{"formula": "rhombohedral Nd3AsSe3", "sg": "R3c", "xc": "ML-r²SCAN+rVV10", "shear modulus [GPa]": 40}
{"formula": "tetragonal Na4Zr5Ta5C12", "sg": "I4mm", "xc": "ML-DFT (r2SCAN)", "shear modulus [GPa]": 89}
{"formula": "orthorhombic SrZnGa3Ag9S11", "sg": "I222", "xc": "ML-DFT (r2SCAN)", "shear modulus [GPa]": 16}
{"formula": "tetragonal MgCdZn2O4", "sg": "I-42m", "xc": "ML-DFT (r2SCAN)", "shear modulus [GPa]": 35}
{"formula": "orthorhombic CuAl3", "sg": "Pnma", "xc": "ML-DFT (r2SCAN)", "shear modulus [GPa]": 51}
{"formula": "monoclinic Na2Y4Al2Ag3Hg3", "sg": "Pm", "xc": "ML-r²SCAN+rVV10", "shear modulus [GPa]": 25}
{"formula": "orthorhombic Ba12Pt2AuN3", "sg": "Cmcm", "xc": "ML-DFT (r2SCAN)", "shear modulus [GPa]": 7}
{"formula": "orthorhombic AsO2F", "sg": "Pcca", "xc": "ML-r²SCAN+rVV10", "shear modulus [GPa]": 53}
{"formula": "cubic SnTe2", "sg": "Pa-3", "xc": "ML-DFT (r2SCAN)", "shear modulus [GPa]": 7}
{"formula": "tetragonal Zr3Se2", "sg": "I4/mmm", "xc": "ML-r²SCAN+D4", "shear modulus [GPa]": 44}
{"formula": "rhombohedral Sc5Nb10V2MoW12", "sg": "R3m", "xc": "ML-DFT (r2SCAN)", "shear modulus [GPa]": 60}
{"formula": "La5GaSb5P", "sg": "R3m", "xc": "ML-r²SCAN+rVV10", "shear modulus [GPa]": 33}
{"formula": "orthorhombic Ti2SnO2", "sg": "Amm2", "xc": "ML-r²SCAN+rVV10", "shear modulus [GPa]": 48}
{"formula": "orthorhombic CaMg14MnO16", "sg": "Pmmm", "xc": "ML-DFT (r2SCAN)", "shear modulus [GPa]": 121}
{"formula": "TiTaZr4", "sg": "C2/m", "xc": "ML-DFT (r2SCAN)", "shear modulus [GPa]": 38}
{"formula": "rhombohedral ScNb3O6", "sg": "R-3", "xc": "ML-DFT (r2SCAN)", "shear modulus [GPa]": 75}
{"formula": "rhombohedral Ce3UO8", "sg": "R-3m", "xc": "ML-DFT (r2SCAN)", "shear modulus [GPa]": 79}
{"formula": "orthorhombic BaSnSi2O6", "sg": "Cmcm", "xc": "ML-DFT (r2SCAN)", "shear modulus [GPa]": 40}
{"formula": "tetragonal LaZn2Pd2", "sg": "I4/mmm", "xc": "ML-DFT (r2SCAN)", "shear modulus [GPa]": 19}
{"formula": "tetragonal Rb2CuGeO4", "sg": "I-4", "xc": "ML-r²SCAN+U", "shear modulus [GPa]": 24}
{"formula": "triclinic La5MgAl3Cu4Pd7", "sg": "P-1", "xc": "ML-DFT (r2SCAN)", "shear modulus [GPa]": 24}
{"formula": "tetragonal CuLi2TiO4", "sg": "I-42m", "xc": "ML-r²SCAN+U", "shear modulus [GPa]": 39}
{"formula": "monoclinic CrBaF3", "sg": "Cm", "xc": "ML-r²SCAN+rVV10", "shear modulus [GPa]": 25}
{"formula": "monoclinic YScTe2Se2", "sg": "C2/c", "xc": "ML-r²SCAN+rVV10", "shear modulus [GPa]": 24}